A fitted model's guesses for materials that may not exist (not first-principles results):

ML-r²SCAN+rVV10 gives a-Ti0.36Sb0.27Se0.23Te0.14 (remark: a learned potential made the glass) a formation energy per atom of -0.49 eV per atom. ML-r²SCAN+rVV10 predicts that a-Sn0.47In0.29Zn0.14W0.1O1.81 (remark: a learned potential made the glass) has a formation energy per atom of -1.80 eV per atom. ML-r²SCAN+rVV10 gives amorphous aluminum lanthanum tantalum oxynitride (Al0.59La0.21Ta0.2O0.217N0.989) (remark: a learned potential made the glass) a formation energy per atom of -1.75 eV per atom. ML-r²SCAN+rVV10 predicts that a-Se0.38Sn0.32Ge0.3 (remark: a learned potential made the glass) has a formation energy per atom of -0.12 eV per atom. ML-r²SCAN+rVV10 predicts that a-CH (atomic ratio C:H = 89:11, density 2.277 g/cm³) (remark: a learned potential made the glass) has a formation energy per atom of 0.49 eV per atom. ML-r²SCAN+rVV10 predicts that amorphous Si49B31Ti20 oxide (remark: a learned potential made the glass) has a formation energy per atom of -2.89 eV per atom. ML-r²SCAN+rVV10 gives amorphous Ag46Al37B12Ti5 oxide (remark: a learned potential made the glass) a formation energy per atom of -2.14 eV per atom. ML-r²SCAN+rVV10 gives amorphous Ga43P29In28 oxide (remark: a learned potential made the glass) a formation energy per atom of -2.15 eV per atom.